Estimated by a model fitted to DFT

| compound | system | functional | migration barrier [eV] |
|---|---|---|---|
| monoclinic ZrO₂ | Naᵢ migration, q=+1 | surrogate r2SCAN meta-GGA | 2.35 |
| zinc blende CdTe | Siᵢ migration, q=+1 | ML-estimated r2SCAN meta-GGA | 0.59 |
| 3C-SiC | Coᵢ migration, q=0 | ML-r2SCAN meta-GGA | 1.85 |